To the reader: each result here is what a machine-learned model estimates the named functional would give, not a calculation or measurement. Some random noise has been added.

In this work, the binding energy (cost of moving the two defects far apart, all species neutral) for the nearest-neighbour configuration of one Li atom in an interstitial position and P occupying one Ge site in SiGe at the estimated HSE06 level is 0.2 eV.
The entry for the Ti-on-Si substitution in the first coordination shell of interstitial Mo in HfSiO4 records the estimated HSE06 neutral-pair binding energy as 2.09 eV.
Q: What is the estimated HSE06 pair stabilization energy (energy saved by combining two neutral defects into a neutral complex) for Bi substituting for O and a vacancy on the O sublattice on neighbouring sites in LaAlO3? A: 4.2 eV.
The estimated HSE06 functional places the neutral complex binding energy for Zr substituting for Ge next to Cu occupying one Si site in SiGe (F-43m) at 1.62 eV.
When the Pb(111)/ZrO2(-111) (baddeleyite structure) interface with S at an areal density of 3.8 nm^-2 (remark: this method failed a lab check: a work of adhesion's change between two substrates) is treated with estimated r2SCAN+rVV10, the film-substrate work of separation (including relaxation, with the impurity remaining on the surface where it is more stable) is about 0.8 J/m2.
The predicted neutral-pair binding energy (positive when the pair is more stable than its separate neutral parts) for the F-on-Si substitution directly beside Se at a site normally held by Si in SiGe, using estimated HSE06, is 1.5 eV.
Going by estimated r2SCAN, the energy of segregation (dopant at the optimal interface site minus dopant in the semiconductor) for Sb on the Si sublattice at the buried interface of Zr5Si3-covered Si(111) (remark: an idealized interface) should be about -0.37 eV.
With the estimated r2SCAN+rVV10 functional, the relaxed interfacial work of separation for an interface holding 0.64 ML of C between Cu(001) and baddeleyite-type ZrO2(-111) (remark: this method failed a lab check: a work of adhesion's change between two substrates) works out to 0.46 J/m².
With estimated HSE06, the neutral-state binding energy for zinc-blende ZnSe with a single Cr interstitial sitting right next to Ru at an interstitial site is about 2.41 eV.
If you need the solute segregation energy (energy with the dopant at its preferred interface site less that with it in the semiconductor) for an interstitial Ni atom at the interface of Si(111) with an overlayer of NiGe (remark: an idealized interface), estimated r2SCAN gives -1.2 eV.
